This document contains no calculations or measurements, only machine-learned estimates of what each named method would give. Some random noise has been added.

For substitutional Sb in the interfacial region of Gd/SiGe(100) (remark: an idealized interface), the minimum segregation energy (interface minus semiconductor interior, at the most favourable site) at the ML-predicted r2SCAN level of theory is about -2.4 eV.
Method: ML-predicted r2SCAN; property: segregation energy (final minus initial energy as the dopant leaves the semiconductor interior for the best interface site); structure: an extra Nb atom between lattice sites located at the Si(100)/amorphous TaYO4 boundary (remark: an idealized interface; a learned potential made the glass); value: -0.09 eV.
The ML-predicted r2SCAN result for the work of separation (relaxed separated slabs minus the joined interface, per unit area, with the impurity on its preferred side) of an interface holding Cl impurities at 7.0e14 cm⁻² between Pt3Sn(111) and V-terminated VB2(0001) (remark: not checked against measurements) is 0.06 J/m2.
If you need the relaxed work of separation for TiN(001)/Ni2B(101) with Mn at 7.5 atoms per nm² between film and substrate (remark: not checked against measurements), ML-predicted r2SCAN gives about 2.6 J/m2.
With ML-predicted r2SCAN, the best-site segregation energy (interface minus semiconductor interior) for an interstitial Li atom at the interface of Si(111) with an overlayer of Cu (fcc) (remark: an idealized interface) is 0.0 eV.
With exchange and correlation described by ML-predicted HSE06, the binding energy of the complex (positive means attraction) for neutral pair from neutral constituents for a defect pair of Si replacing Ti and Hf replacing Ti in rutile (titanium dioxide) is 0.6 eV.
Within the ML-predicted HSE06 approximation, the association energy (neutral pair from neutral constituents, positive = bound) for manganese at the aluminum position adjacent to a vanadium interstitial in theta-Al<sub>2</sub>O<sub>3</sub> takes the value 4.03 eV.
